| Compound | Space group | System | Method | Remark | Result |
|---|---|---|---|---|---|
| tetragonal MnAu4Pt5 | P4/mmm, no. 123 | - | ML-r2SCAN | - | interband contribution to ε2 at 3 eV 12 |
| monoclinic Ca2Sn2As3P | C2, no. 5 | at a temperature of 300 K | ML-r²SCAN+rVV10 | - | coherences' conductivity κC as a percentage of total lattice thermal conductivity 10 |
| triclinic C3H14F5N | P-1, no. 2 | - | ML-r²SCAN+rVV10 | - | predicted minimum direct energy gap 8.2 eV |
| hexagonal Y5ZnSn3 | P6_3/mcm, no. 193 | - | ML-r2SCAN | - | modulus of elasticity in tension 102 GPa |
| tetragonal Sm2MgZn3In4 | P-4m2, no. 115 | - | ML-r2SCAN | - | ρλ figure of merit along the worst transport axis 42 ×10⁻¹⁶ Ω m² |
| monoclinic Na2CoTiSe4 | P2/m, no. 10 | - | ML-r2SCAN | - | spin polarization ratio at the Fermi level 91 % |
| orthorhombic Sc2Al5Zn2Ga2Rh5 | P222_1, no. 17 | - | ML-r2SCAN | - | unscreened plasma energy of the conduction electrons 3.6 eV |
| monoclinic Y4GeN2S | P2_1/c, no. 14 | - | ML-r2SCAN | - | stiffness matrix element C44 79 GPa |
| BaNiCoMnO4 | P21/c | - | ML-r²SCAN+U | - | mass density 5.5 g/cm³ |
| NbGa3/CdTe(001) stack | - | - | ML-r²SCAN with HSE06 band edges | this method failed a lab check | p-type Schottky barrier 0.9 eV |
| monoclinic Ca3IrMoO7 | Cm, no. 8 | - | ML-r²SCAN+U | - | net magnetization 0.02 T |
| TaNb5Rh2 | P-4m2 | - | ML-r2SCAN | - | interband contribution to ε2 at 1.25 eV 52 |
| trigonal BaZn(SO4)2 | P-3, no. 147 | - | ML-r2SCAN | - | highest LO frequency of the IR-active modes 1233 cm⁻¹ |
| KLi3Ca(C2O4)3 | C2/c | - | ML-r²SCAN+U | - | zero-point energy (ZPE) 107 meV/atom |
| orthorhombic Ta5Y | Cmmm, no. 65 | - | ML-r2SCAN | - | TD 242 K |
| orthorhombic YbIrCu2 | Cmcm, no. 63 | - | ML-r2SCAN | - | density of states at the Fermi energy including spin-orbit interaction 1.4 per eV per atom |